Output of a DFT surrogate for real and hypothetical materials (not first-principles results).

When trigonal As₄Ca₃Pd₂Zn₂ (space group P3̄m1) is calculated with ML-r²SCAN, the Im ε_inter at ħω = 0.75 eV is 7.7.
When Ca2PdCu3 (space group Cm) is calculated with ML-r²SCAN, the reflectivity (550 nm) is 55.6 %.